Surrogate-model predictions

Crystal & Method & Work of separation [J/m²] \\
\hline
Ca₂Ga₂O₅ (010)/Sr₃BiN (110) stack & estimated r²SCAN+rVV10 & 1.2 \\
Pm-3m TmAu(110) on I4/mcm CuAl2(110) & estimated r²SCAN+rVV10 & 2.37 \\